ML-r2SCAN gives the gadolinium zinc cadmium oxide Gd10Zn6Cd4O25 in Pbcn an estimated bandgap energy of 2.20 eV.

ML-r²SCAN+rVV10 predicts that amorphous Al-Si-B-O (cation ratio Al:Si:B = 43:32:25) (remark: a learned potential made the glass) has a density of 2.42 g cm⁻³.